Neural-network predictions for real and hypothetical materials (not simulated directly).

Calculations on barium indium vanadium oxide (Ba2InVO6) [Fm-3m] with ML-r2SCAN meta-GGA yield a hole mass of 2.33 m_e.
Calculations on calcium tin selenide (Ca3SnSe4) [I4/mmm] with ML-DD-r2SCANH with spin-orbit coupling yield an estimated band gap of 1.04 eV.